These calculated values have been blurred a little, so none is exact

At the approximate r2SCAN level, diffusion of the $\mathrm{Zr_{Ge}}$-$\mathrm{V_{Ge}}$ complex in rutile germanium dioxide (charge state -4) shows a migration energy (E$_{m}$) parallel to [1 1 0] of 3.47 eV.